Formula  Space group  Theory  ω_p [eV]
Ca2AgZn6As  P-4m2  ML-r²SCAN  4.70